# Surrogate-model predictions for real and hypothetical materials

Crystal	Symmetry	System	Theory	Result
Rb2Ca3Si3O10	Amm2, No. 38	temperature: 300 K	ML-DFT (r2SCAN)	heat-capacity-weighted anharmonic linewidth (% of frequency) 3.2
double perovskite Ca2LaNbO6	-	-	ML-DFT (r2SCAN)	strongest IR peak position 301 cm⁻¹
Sc4VC4	C2/m	-	ML-DFT (r2SCAN)	maximum local magnetic moment 0.09 Bohr magnetons
Ca4PtIn5	P4/mmm, No. 123	-	ML-DFT (r2SCAN)	cohesion energy calculated with SO coupling 3.1 eV atom⁻¹